# Properties predicted by machine learning

## Pd2HfSb (P63/mmc)
ML-PBEsol+SOC results
resistivity at 300 K: 61 μΩ cm

## CGeTi2 (P6_3/mmc)
ML-r2SCAN results
resistivity at 300 K: 17.1 μΩ cm

## Cu2InY2 (P4/mbm)
ML-r2SCAN results
resistivity at 300 K: 43.2 μΩ cm

## As3Ir5Sb2Y5 (I4_1md)
ML-PBEsol+SOC results
resistivity at 300 K: 85 μΩ cm

## Li2Rh3Sb (P-3m1)
ML-r2SCAN results
resistivity at 300 K: 6.4 μΩ cm

## La2TiC2 (P42/mnm)
ML-r2SCAN results
resistivity at 300 K: 122 μΩ cm

## BSnTi2 (P-42m)
ML-PBEsol results
resistivity at 300 K: 19.3 μΩ cm

## Hf8B3N2 (C2/m)
ML-r2SCAN results
resistivity at 300 K: 70 μΩ cm

## B13Nb14Y12 (Pmm2)
ML-r2SCAN results
resistivity at 300 K: 113 μΩ cm

## NiPd5Tl2H2 (Pm)
ML-PBEsol results
resistivity at 300 K: 16.6 μΩ cm

## AuGe (Pm-3m)
ML-r2SCAN results
resistivity at 300 K: 23.1 μΩ cm

## Al3Cu7Li2 (I4/mmm)
ML-r2SCAN results
resistivity at 300 K: 5.8 μΩ cm

## Nb6Pd7 (R-3m)
ML-r2SCAN results
resistivity at 300 K: 103 μΩ cm

## Sc3CaO (R3m)
ML-r2SCAN results
resistivity at 300 K: 68 μΩ cm

## CaIrSn (P4/nmm)
ML-r2SCAN results
resistivity at 300 K: 38.3 μΩ cm

## Cu3GeNiSn (P2_1/m)
ML-r2SCAN results
resistivity at 300 K: 13.7 μΩ cm